# ML estimates (not calculations)

ML-r2SCAN+rVV10 run on tetragonal BiKSnTe₃ (P-4m2, no. 115) finished: estimated band gap with spin-orbit coupling = 0.28 eV
ML-HSE06 hybrid DFT run on monoclinic Ag₃LiO₆PoTi (C2, no. 5) finished: estimated band gap with spin-orbit coupling = 2.31 eV
ML-HSE06 hybrid DFT run on triclinic CsH₄IN₂O₃Sr₄ (P-1, no. 2) finished: estimated band gap with spin-orbit coupling = 3.94 eV
ML-r2SCAN meta-GGA run on triclinic BiMo₂Ta₂Zn₄ (P-1, no. 2) finished: estimated band gap with spin-orbit coupling = 0.00 eV
ML-r2SCAN meta-GGA run on monoclinic AgBiF₈Pd₂ (P2₁/m, no. 11) finished: estimated band gap with spin-orbit coupling = 0.78 eV
ML-HSE06 hybrid DFT run on monoclinic AlAsBi₂S₃ (Cm, no. 8) finished: estimated band gap with spin-orbit coupling = 0.64 eV
ML-r2SCAN+rVV10 run on orthorhombic F₆MgRbTl (Imma, no. 74) finished: estimated band gap with spin-orbit coupling = 3.63 eV
ML-r2SCAN meta-GGA run on monoclinic Au₃Pb₈Y₃ (C2/m, no. 12) finished: estimated band gap with spin-orbit coupling = 0.00 eV